Q: What does ML-r²SCAN+rVV10 with HSE06 band edges give for P-3m1 ZrTe2(0001) on P63/mmc MgMoN2(10-12) (remark: this method failed a lab check)?
A: The n-type barrier height is 1.08 eV.